Values estimated by a neural network for materials that may not exist:

At the ML-r2SCAN level, Ga4Co5Pt12 (Amm2) shows a luminous transmittance of a 10 nm thick film of 18.7 %.
At the ML-r2SCAN level, MoAg5Pt6 (Immm) shows a luminous transmittance of a 10 nm thick film of 14.6 %.
At the ML-r2SCAN level, Ni9Ga2Ge (P4/mmm) shows a luminous transmittance of a 10 nm thick film of 19.8 %.
According to ML-r2SCAN, Ni3Bi4 (C2/m) has a luminous transmittance of a 10 nm thick film of 22.1 %.
According to ML-r2SCAN, CaNi6Ga4 (P63/m) has a luminous transmittance of a 10 nm thick film of 30.3 %.
According to ML-r2SCAN, Mg2Al (P63/mmc) has a luminous transmittance of a 10 nm thick film of 14.2 %.
According to ML-r2SCAN, LaAu10Ge (Pmmm) has a luminous transmittance of a 10 nm thick film of 31.5 %.
According to ML-r2SCAN, Ca2Sc2In4FeCu4 (Pmma) has a luminous transmittance of a 10 nm thick film of 26.7 %.
According to ML-r2SCAN, Sc2YS4 (Fd-3m) has a luminous transmittance of a 10 nm thick film of 93 %.
At the ML-r2SCAN level, CrAu7Bi (Pmmn) shows a luminous transmittance of a 10 nm thick film of 24.5 %.
According to ML-r2SCAN, NaNiAu (P21/c) has a luminous transmittance of a 10 nm thick film of 29.4 %.
At the ML-r2SCAN level, BaEuYVPbO8 (R-3m) shows a luminous transmittance of a 10 nm thick film of 86.1 %.